Neural-network predictions for real and hypothetical materials (not first-principles results).

Na<sub>8</sub>As<sub>2</sub>Te (Immm), V<sub>As</sub> defect
functional: ML-HSE06
remark: further charges may be stable
(+1/0) thermodynamic transition level above the valence band edge: 1.34 eV